Machine-learning estimates for materials that may not exist (not simulated directly).

compound; symmetry; system; functional; remark; result
MgHgCd2S4; I-42m, #121; Li atom occupying a Mg lattice site, in the growth environment that most promotes this defect; ML-r2SCAN+rVV10 with HSE06 band edges; further charges may be stable; formation energy (EF = Eg/2) 0.4 eV
InN; P63mc; Mg on In's site; an ML model of the study of a defect (r2SCAN, against HSE06's band edges); further charges may be stable; E_f(defect) at EF = (EV + EC)/2 for the most favorable chemical potentials 1.3 eV
Na2CeYS4; P2/m, #10; Ce-site vacancy, in the growth environment that most promotes this defect; ML-r2SCAN+rVV10 with HSE06 band edges; further charges may be stable; formation energy (EF = Eg/2) 1.3 eV
Zn3TeS2; Cc, #9; In atom occupying a Zn lattice site; an ML model of the study of a defect (r2SCAN, against HSE06's band edges, with one trapped carrier's self-interaction removed); further charges may be stable; E_f(defect) at EF = (EV + EC)/2 for the most favorable chemical potentials 0.3 eV
indium arsenide; F-43m, #216; Er atom occupying an In lattice site, in the growth environment that most promotes this defect; ML-r2SCAN+rVV10 with HSE06 band edges; further charges may be stable; formation energy (EF = Eg/2) 1.6 eV
barium orthotellurate; P2_1/c, #14; Te interstitial, in the growth environment that most promotes this defect; ML-r2SCAN with HSE06 band edges; further charges may be stable; formation energy (EF = Eg/2) 5.2 eV
bismuth tetratitanate; C2/c, #15; Al atom occupying a Ti lattice site, in the growth environment that most promotes this defect; ML-r2SCAN with HSE06 band edges; further charges may be stable; formation energy (EF = Eg/2) 0.3 eV
C2H6Cd; P2_1/c, #14; B atom occupying a C lattice site, in the growth environment that most promotes this defect; ML-r2SCAN with HSE06 band edges; further charges may be stable; formation energy (EF = Eg/2) 2.2 eV